Estimates for ideal, clean interfaces

| Crystal | Method | Remark | Ideal work of separation [J/m^2] |
|---|---|---|---|
| BP(111)A [F4̄3m] covered by DyH₂(111) [Fm3̄m] | surrogate r2SCAN+rVV10 | this method failed a lab check: work of separation | 2.37 |
| Be(0001)/Ta-terminated ε-Fe2N-structured Ta₂N(101̄1) | surrogate r2SCAN+rVV10 | this method has passed no lab check, and failed one on pairs that react | 3.95 |
| ScNiBi(100) [F4̄3m] covered by Al(100) [Fm3̄m] | surrogate r2SCAN+rVV10 | this method failed a lab check: work of separation | 2.3 |
| BaS₃(001) [P4̄2₁m] covered by BaTe(100) [Fm3̄m] | surrogate r2SCAN+rVV10 | - | 0.36 |
| CrN(100) [Fm3̄m] covered by RuB₂(001) [Pmmn] | surrogate r2SCAN+rVV10 | this method failed a lab check: work of separation | 3.26 |
| BaTiO₃(010) [Amm2] covered by MgAu(110) [Pm3̄m] | surrogate r2SCAN+rVV10 | this method failed a lab check: work of separation | 1.36 |
| SrCu₂O₂(100) [I4₁/amd] covered by YZn(110) [Pm3̄m] | surrogate r2SCAN+rVV10 | this method failed a lab check: work of separation | 2.04 |
| R-3m KSmS2(10-14) on F-43m AlAs(110) | surrogate r2SCAN+rVV10 | - | 0.67 |
| NbGe₂(0001) [P6₂22] covered by PtCoO₂(0001) [R3̄m] | surrogate r2SCAN+rVV10 | - | 5.71 |
| MgSiAs₂(100) [I4̄2d] covered by Rb₂PbCl₆(111) [Fm3̄m] | surrogate r2SCAN+rVV10 | - | 1.54 |
| P63/mmc Cr2AlC(10-10) on Pm-3m SrMg(100) | surrogate r2SCAN+rVV10 | - | 1.89 |
| Au(001)/B-type pentoxide-structured Nb₂O₅(111) | surrogate r2SCAN+rVV10 | this method failed a lab check: a work of adhesion's change between two substrates | 0.57 |